Surrogate-model predictions

With estimated HSE06, we obtain for an extra Cl atom between lattice sites in the first coordination shell of one Be atom in an interstitial position in hexagonal GaN a binding energy (positive if they attract) (between neutral defects) of 2.23 eV. Calculations on a single In atom replacing P and one As atom in place of a host P atom side by side in zinc-blende InP with ML-predicted HSE06 yield a charge-neutral pair binding energy of 0.21 eV. With estimated HSE06, we obtain for Ca on Hf's site next to interstitial Mn in monoclinic HfO2 a binding energy for all-neutral constituents of 5.23 eV. Calculations on a nearest-neighbor pair of an extra, interstitial sodium atom and zinc substituting for silicon in Si-I with ML-estimated HSE06 yield a binding energy (positive if they attract) (between neutral defects) of 1.58 eV. Calculations on strontium at an aluminum site next to a sodium interstitial in alpha-Al2O3 [R-3c] with ML-predicted HSE06 yield a binding energy (positive if they attract) (between neutral defects) of 7.53 eV. Calculations on carbon substituting for aluminum paired with a N_Al substitution in wurtzite AlN with estimated HSE06 yield a defect-pair binding energy for C_Al(-1) + N_Al(-3) → C_Al–N_Al(-4) of 2.19 eV. Calculations on the nearest-neighbour configuration of the Ta-on-Si substitution and a single Ga atom replacing N in Si2N2O [Cmc21] with estimated HSE06 yield a fixed-charge binding energy for Ga_N(0) + Ta_Si(+1) → Ga_N–Ta_Si(+1) of 0.95 eV. With ML-estimated HSE06, we obtain for interstitial Fe immediately neighbouring Cu on the Zn sublattice in zinc-blende ZnTe a binding energy (attraction positive) for Cu_Zn(-1) + Fe_i(+1) → Cu_Zn–Fe_i(0) of 0.55 eV. With ML-predicted HSE06, we obtain for a nitrogen atom at an interstitial site beside aluminum in place of one carbon atom in 4H-SiC a reaction energy gain for Al_C(+1) + N_i(+1) → Al_C–N_i(+2) of 1.9 eV. With ML-HSE06, we obtain for the nearest-neighbour pair of a single Mn atom replacing Si and the N vacancy in beta-Si3N4 an energy released by the reaction Mn_Si(-1) + v_N(0) → Mn_Si–v_N(-1) of 3 eV. With ML-HSE06, we obtain for a nearest-neighbor pair of Ta at a Ga site and a S_As substitution in zinc-blende GaAs a pair binding energy (S_As(+1) + Ta_Ga(+1) → S_As–Ta_Ga(+2)) of -0.24 eV. With surrogate HSE06, we obtain for the first-neighbour pair formed by one Cu atom in an interstitial position and the Ga-on-Zr substitution in monoclinic ZrO2 [P21/c] a binding energy (positive if they attract) (Ga_Zr(-1) + Cu_i(-1) → Ga_Zr–Cu_i(-2)) of 0.56 eV. Calculations on Hf on Zn's site next to Li on Zn's site in crystalline InGaZnO4, with Ga and Zn ordered in rows with surrogate HSE06 yield a fixed-charge binding energy for Hf_Zn(+2) + Li_Zn(-1) → Hf_Zn–Li_Zn(+1) of 0.9 eV. With estimated HSE06, we obtain for the nearest-neighbour configuration of the Al_Si substitutional defect and a single Lu atom replacing Si in α-quartz SiO2 a binding energy (positive if they attract) (Al_Si(0) + Lu_Si(+1) → Al_Si–Lu_Si(+1)) of 1.08 eV. Calculations on Al on Hf's site next to Zn on Si's site in hafnon, HfSiO4 with ML-predicted HSE06 yield an association energy for Al_Hf(0) + Zn_Si(+1) → Al_Hf–Zn_Si(+1) of 1.01 eV. With estimated HSE06, we obtain for the As_O-Co_i complex in rutile GeO2 [P42/mnm] a binding energy in the neutral charge state of 2.24 eV.